Approximate values from a learned model for real and hypothetical materials:

crystal & space group & system & functional & remark & result \\
\hline
ordered Mg2Se2.5S2.5 & P-4m2, No. 115 & - & ML-GW (G₀W₀@r²SCAN) & - & predicted energy gap 2.1 eV \\
Mg7Zn5Cd3Ni2Au & R-3m, No. 166 & - & ML-r²SCAN & - & B_0 73 GPa \\
Pnma SrH2(001) on P63/mmc MoTe2(0001) & - & - & ML-r²SCAN+rVV10 with HSE06 band edges & - & E_v(SrH2) - E_v(MoTe2) -0.2 eV \\
Ag2MgSiO4 & P2_1/c, No. 14 & Mg on the Ag site (Mg_Ag) & ML-HSE06 & further charges may be stable & (0/+1) thermodynamic transition level above the valence band edge 2.4 eV \\
RbYP2As6 & P2_1/c, No. 14 & (100) face & ML-r²SCAN+rVV10 & - & surface formation energy 0.3 J/m2 \\
Co3Zn & Pm-3m, No. 221 & - & ML-r²SCAN & - & formation energy from the elements 0.1 eV per atom \\
RbYHf5Zr3O18 & P1, No. 1 & - & ML-r²SCAN & - & effective mass (holes) 6 m0 \\
FeRu2RhAl5 & Cmcm, No. 63 & - & ML-r²SCAN & - & formation energy from the elements -0.8 eV per atom \\